Within ML-r²SCAN+SOC, SrHfV2O8 in Pccm is found to have a r2SCAN gap with SOC of 3.4 eV.

Within ML-r²SCAN+SOC, monoclinic Sc2ICl2 in C2/m, No. 12 is found to have a r2SCAN gap with SOC of 0.7 eV.

Within ML-r²SCAN+SOC, orthorhombic Sr6AlCr4CdWO16 in Ima2, No. 46 is found to have a r2SCAN gap with SOC of 0.5 eV.

orthorhombic Hf3Se2S4 in Pbam, No. 55 was studied in ML-r²SCAN+SOC, where its r2SCAN gap with SOC equals 1.1 eV.

C6H12F6N2ONa in P21 was studied in ML-r²SCAN+SOC, where its r2SCAN gap with SOC equals 5.1 eV.

Within ML-r²SCAN+SOC, rhombohedral Tl2Ca(SiO3)2 in R-3m, No. 166 is found to have a r2SCAN gap with SOC of 3.5 eV.

triclinic Rb4LiInCu5F18 in P-1, No. 2 was studied in ML-r²SCAN+SOC, where its r2SCAN gap with SOC equals 1.7 eV.

Within ML-r²SCAN+SOC, orthorhombic Mg2PtO4 in Pbam, No. 55 is found to have a r2SCAN gap with SOC of 1.9 eV.

rhombohedral Cs3SnBr6 in R-3, No. 148 was studied in ML-r²SCAN+SOC, where its r2SCAN gap with SOC equals 0.6 eV.

triclinic C15H16PN3O4 in P-1, No. 2 was studied in ML-r²SCAN+SOC, where its r2SCAN gap with SOC equals 2.9 eV.

Within ML-r²SCAN+SOC, orthorhombic C4H4IN3 in Cmce, No. 64 is found to have a r2SCAN gap with SOC of 2.8 eV.

Within ML-r²SCAN+SOC, monoclinic C10H17BBr4O5 in P2_1, No. 4 is found to have a r2SCAN gap with SOC of 4.0 eV.

tetragonal Rb4CdV5O15F in P4, No. 75 was studied in ML-r²SCAN+SOC, where its r2SCAN gap with SOC equals 2.7 eV.

tetragonal CsI4F in I4_1/amd, No. 141 was studied in ML-r²SCAN+SOC, where its r2SCAN gap with SOC equals 1.1 eV.

Within ML-r²SCAN+SOC, (NH4)2SrF4 in P21/c is found to have a r2SCAN gap with SOC of 7.1 eV.

Within ML-r²SCAN+SOC, monoclinic CuAuSiSe3 in Cc, No. 9 is found to have a r2SCAN gap with SOC of 1.0 eV.

orthorhombic Ag2H2P2O7 in Fddd, No. 70 was studied in ML-r²SCAN+SOC, where its r2SCAN gap with SOC equals 2.6 eV.

tetragonal Sr3TaNb2N3O6 in P4mm, No. 99 was studied in ML-r²SCAN+SOC, where its r2SCAN gap with SOC equals 0.7 eV.

Within ML-r²SCAN+SOC, orthorhombic LiLa4CuO8 in Cmmm, No. 65 is found to have a r2SCAN gap with SOC of 1.1 eV.

Within ML-r²SCAN+SOC, Ag3TaO4 in Pmn21 is found to have a r2SCAN gap with SOC of 1.0 eV.

orthorhombic AlOBr in Pca2_1, No. 29 was studied in ML-r²SCAN+SOC, where its r2SCAN gap with SOC equals 4.3 eV.

Within ML-r²SCAN+SOC, C10I10CdPt2N2S2 in C2/c is found to have a r2SCAN gap with SOC of 1.3 eV.

BaIrO4 in Pm was studied in ML-r²SCAN+SOC, where its r2SCAN gap with SOC equals 0.5 eV.

Within ML-r²SCAN+SOC, U3Ge2WO12 in C2/m is found to have a r2SCAN gap with SOC of 0.3 eV.